ML estimates for materials that may not exist (not simulated directly)

ML-r2SCAN run on LaTiBi3O8 (Fm-3m) finished: ionic permittivity = 97
ML-r2SCAN and HSE06 run on ZnCdMg2Si3As6S (P1, No. 1) finished: ionic permittivity = 2.58
ML-r2SCAN+rVV10 and PBEsol+U run on EuBr2 (P21/c, No. 14) finished: ionic permittivity = 4.38
ML-r2SCAN run on AlScMgSe4 (Imma, No. 74) finished: ionic permittivity = 6.6
ML-r2SCAN run on GeZr3O8 (I-42m) finished: ionic permittivity = 19.3
ML-PBEsol run on CaSe10 (P4/mcc, No. 124) finished: ionic permittivity = 7.0
ML-r2SCAN and r2SCAN+rVV10 run on TlKCsBr3 (Pna21, No. 33) finished: ionic permittivity = 4.16
ML-r2SCAN and r2SCAN+rVV10 run on AgLa5S8 (F-43m) finished: ionic permittivity = 7.7